Estimates, from a fitted model

# ML-estimated high-frequency dielectric constant; ML-estimated energy gap [eV]; ML-estimated dielectric constant
samarium europium oxide Sm$_{0.1}$Eu$_{0.9}$O$_{0.96}$: 7.7 1.0 26.7
Cd3Ge2Se5: 9.1 1.5 17.8
selenium(VI) fluoride: 1.92 6.8 3.59
calcium lutetium aluminum oxide Ca$_7$Lu$_6$Al$_2$O$_{19}$: 3.52 5.9 17.5
Al0.5888La0.0512In0.13Ga0.23N: 4.76 3.9 11.4
BiN$_3$O$_9$: 3.32 3.5 9.5
cesium lanthanum cadmium selenide CsLaCdSe$_3$: 5.0 2.7 11.3
lanthanum bismuth chloride La$_{0.1}$Bi$_{0.9}$Cl$_3$: 4.55 3.3 16.9